ML-r2SCAN with HSE06 band edges gives a C dopant on a N site in MoSc2N4 [P21212, #18] (remark: further charges may be stable) a transition level above valence band (0/-1) of 0.81 eV.
ML-r2SCAN with HSE06 band edges predicts that a vanadium dopant on an Y site in YAgSe2 [R-3m, #166] (remark: further charges may be stable) has a transition level above valence band (0/-1) of 0.82 eV.